These calculated values have been blurred a little, so none is exact.

Here the metastable transition level (5+/4+) below Ec for a pair made of S substituting for O and Ge substituting for Ga in monoclinic gallium oxide (remark: Ge_Ga–S_O(+5) may not be converged; the host may rearrange around Ge_Ga–S_O(+5)) is given by approximate hybrid DFT (HSE06) as 2.7 eV.
With exchange and correlation described by approximate hybrid DFT (HSE06), the 3D migration barrier for Cᵢ diffusion in bixbyite scandium oxide (Ia-3, #206, net charge +4) is 2.2 eV.
Within approximate r2SCAN with HSE06 band edges, the electron injection barrier for a Tm/Ga₂AsSb(110) stack (remark: this method failed a lab check: a barrier's change between two contacts on one III–V crystal; this method failed a lab check: a barrier's change between two nitrides or other such compounds on Si or Ge; 4f levels left out) comes to about 0.12 eV.
Within the approximate r2SCAN with HSE06 band edges approximation, the hole injection barrier for a V₃Sb/ZnO(0001) stack (remark: this method failed its lab check) takes the value about 3.78 eV.
Turning to a pair made of Ta substituting for W and Cl substituting for Se in 2H-tungsten diselenide, the approximate DFT (r2SCAN) lowest energy found relative to the nearest-neighbour configuration for defects 4.81 Å apart in charge state 0 amounts to about 0.4 eV.
The entry for a pair made of a H interstitial defect and Si substituting for Ga in hexagonal gallium nitride records the approximate DFT (r2SCAN) E_bind for Si_Ga¹⁺ + Hᵢ¹⁺ ⇌ (Si_Ga-Hᵢ)²⁺ (> 0 is attractive) as -0.4 eV.
In this work, the segregation energy E_seg from the bulk for Ga for Si in plane 2 (site 2, with 1 Ti, 2 Ge and 2 Si as neighbours) at a contact of amorphous Ti0.50(Si,Ge)0.50 on Si0.5Ge0.5, sample 2 at the approximate r2SCAN (Ansatz, unrelaxed, k points: 4) level is -0.6 eV.
The ΔE_seg per defect obtained with approximate HSE06 (VASP, on a learned potential's structure, coarse mesh) for the Ir Σ5(210) GB with P inserted into cavity 1 is about -2.51 eV.
The ΔE_seg per defect for Mo Σ27(552) with a vacancy V_Mo at the loose GB site, according to approximate DFT (r2SCAN), is about 0.16 eV.
